Machine-learning estimates, not calculations

We ran estimated HSE06 on C on Al's site next to Nb on Al's site in θ-Al2O3 in C2/m and found that its binding energy (positive if they attract) (Fermi level at mid-gap) is 0.16 eV.
We ran ML-HSE06 on O on C's site next to Pd on C's site in 3C-SiC in F-43m and found that its binding energy (positive if they attract) (between neutral defects) is 2.88 eV.
When Zr on Hf's site next to interstitial Ni in HfO2 in Pca21 is calculated with ML-HSE06, the binding energy (positive if they attract) (Fermi level at mid-gap) is 0.04 eV.
When the Sc_Ga–O_i complex in wurtzite GaN in P6_3mc, #186 is calculated with surrogate HSE06, the binding energy (positive if they attract) (Sc_Ga(0) + O_i(0) → Sc_Ga–O_i(0)) is 0.56 eV.
We ran ML-predicted HSE06 on the As_O–W_Zr complex in m-ZrO2 and found that its binding energy (positive if they attract) (As_O(+2) + W_Zr(+2) → As_O–W_Zr(+4)) is -0.14 eV.
We ran estimated HSE06 on the Sb_Zr–Si_Zr complex in ordered Hf0.5Zr0.5O2 in Pc, #7 (ordered alloy) (remark: shallow levels aren't counted) and found that its transition level below conduction band (-1/-2) is 0.35 eV.
We ran estimated HSE06 on Pt on Si's site next to interstitial Ni in diamond cubic Si in Fd-3m and found that its binding energy (positive if they attract) (Pt_Si(0) + Ni_i(0) → Pt_Si–Ni_i(0)) is 0.53 eV.
When the Al_C–Co_i complex in diamond (C) is calculated with ML-HSE06, the binding energy (positive if they attract) (Al_C(0) + Co_i(+1) → Al_C–Co_i(+1)) is 1.07 eV.
When Ti on W's site next to interstitial H in 2H-WS2 in P63/mmc is calculated with ML-HSE06, the binding energy (positive if they attract) (Ti_W(-2) + H_i(+1) → Ti_W–H_i(-1)) is 1.44 eV.
We ran surrogate HSE06 on the Y_Al–Be_i complex in w-AlN (remark: shallow levels aren't counted) and found that its transition level above valence band (+2/0) is 3.84 eV.
We ran ML-HSE06 on the P_Si–Y_Si complex in quartz (SiO2) in P3_221, #154 (remark: shallow levels aren't counted) and found that its transition level below conduction band (0/-2) is 1.12 eV.